Approximate values: calculated results with some random noise added.

If approximate r2SCAN meta-GGA is used for O_i at the Ge/Si(110) heterointerface (areal density 1.59 × 10¹⁴ cm⁻²), the resulting E_seg (from bulk Ge) is -1.5 eV.
This section concerns substitutional C on Ge or Si sites at the Si₀.₅Ge₀.₅/Si(110) interface (areal density 1.19 × 10¹⁴ cm⁻²) (remark: the alloy is an ordered stand-in), whose bulk-to-interface segregation energy ΔE_seg (Si₀.₅Ge₀.₅ bulk reference) in approximate HSE06 hybrid DFT is about -0.14 eV.
The approximate r2SCAN meta-GGA functional places the bulk-to-interface segregation energy ΔE_seg (Si₀.₅Ge₀.₅ bulk reference) for substitutional N on Ge or Si sites at the Si₀.₅Ge₀.₅/Si(111) interface (areal density 1.95 × 10¹⁴ cm⁻²) (remark: another sort of site lies lower; the alloy is an ordered stand-in) at -0.2 eV.
For the Zn-on-Al or Zn-on-Ga substitutional defect at the interface of Al₀.₂₅Ga₀.₇₅N on (0001) GaN (areal density 2.85 × 10¹⁴ cm⁻²), approximate r2SCAN meta-GGA gives the bulk-to-interface segregation energy ΔE_seg (Al₀.₂₅Ga₀.₇₅N bulk reference) as about -0.1 eV.
For the In-on-Al or In-on-Ga substitutional defect at the interface of Al₀.₅Ga₀.₅As on (001) GaAs (areal density 1.56 × 10¹⁴ cm⁻²), the bulk-to-interface segregation energy ΔE_seg (Al₀.₅Ga₀.₅As bulk reference) expected from approximate r2SCAN meta-GGA is 0.1 eV.
In the case of the Cl interstitial at the interface between the Si layer and the underlying Si₀.₇₅Ge₀.₂₅(001) (areal density 1.66 × 10¹⁴ cm⁻²) (remark: the alloy is an ordered stand-in), the bulk-to-interface segregation energy ΔE_seg (Si₀.₇₅Ge₀.₂₅ bulk reference) from approximate HSE06 hybrid DFT is about 0.0 eV.
This section concerns Bi in place of As at the interface of In0.5Al0.5As on In0.5Ga0.5As(001) (1.44×10¹⁴ per cm²), whose bulk-to-interface segregation energy ΔE_seg (In₀.₅Al₀.₅As bulk reference) in approximate r2SCAN meta-GGA is -0.23 eV.
Approximate r2SCAN meta-GGA puts the bulk-to-interface segregation energy ΔE_seg (In₀.₅Al₀.₅As bulk reference) for tin incorporated on aluminum, gallium or indium sites at the interface between In₀.₅Al₀.₅As and the In₀.₅Ga₀.₅As(001) substrate (areal density 1.44 × 10¹⁴ cm⁻²) at -0.12 eV.
Applied to the Mg-on-Ga or Mg-on-In substitutional defect at the interface of In₀.₂₅Ga₀.₇₅As on (001) GaAs (areal density 0.78 × 10¹⁴ cm⁻²), approximate r2SCAN meta-GGA gives the bulk-to-interface segregation energy ΔE_seg (GaAs bulk reference) as about -0.22 eV.
Our approximate HSE06 hybrid DFT estimate of the bulk-to-interface segregation energy ΔE_seg (GaAs bulk reference) for the Cd-on-Ga or Cd-on-In substitutional defect at the interface of In₀.₅Ga₀.₅P on (001) GaAs (areal density 1.56 × 10¹⁴ cm⁻²) is -0.1 eV.
With exchange and correlation described by approximate r2SCAN meta-GGA, the bulk-to-interface segregation energy ΔE_seg (Si₀.₇₅Ge₀.₂₅ bulk reference) for substitutional B on Ge or Si sites at the Si₀.₇₅Ge₀.₂₅/Si(110) interface (areal density 1.19 × 10¹⁴ cm⁻²) (remark: the alloy is an ordered stand-in) is 0.03 eV.
What does approximate r2SCAN meta-GGA give for the E_seg (from bulk Ge) of Ge on (001)-oriented Si₀.₂₅Ge₀.₇₅ with Se occupying Ge or Si lattice sites at the interface (areal density 1.59 × 10¹⁴ cm⁻²) (remark: the alloy is an ordered stand-in)? about -0.08 eV.
Result for GaAs on Ge(001) with Zn incorporated on Ge sites at the interface (areal density 1.55 × 10¹⁴ cm⁻²), approximate r2SCAN meta-GGA level, E_seg (from bulk Ge): about -0.49 eV.
The approximate r2SCAN meta-GGA value of the bulk-to-interface segregation energy ΔE_seg (In₀.₅Al₀.₅As bulk reference) for Bi in place of As at the interface of In0.5Al0.5As on In0.5Ga0.5As(001) (1.44×10¹⁴ per cm²) is about -0.17 eV.
The short answer is that the approximate r2SCAN meta-GGA bulk-to-interface segregation energy ΔE_seg (In₀.₅Ga₀.₅As bulk reference) for an interstitial fluorine atom at the interface of In₀.₅Ga₀.₅As grown on (001)-oriented InP (areal density 1.43 × 10¹⁴ cm⁻²) is -0.2 eV.
Evaluating the E_seg (from bulk Ge) for Tl substituting for Ge or Si at the interface between Si₀.₅Ge₀.₅ and the Ge(001) substrate (areal density 1.55 × 10¹⁴ cm⁻²) (remark: the alloy is an ordered stand-in) with approximate r2SCAN meta-GGA gives 0.0 eV.
Note on an interstitial hydrogen atom at the interface of AlN grown on (0001)-oriented GaN (areal density 2.85 × 10¹⁴ cm⁻²): bulk-to-interface segregation energy ΔE_seg (AlN bulk reference) with approximate HSE06 hybrid DFT is -0.02 eV.
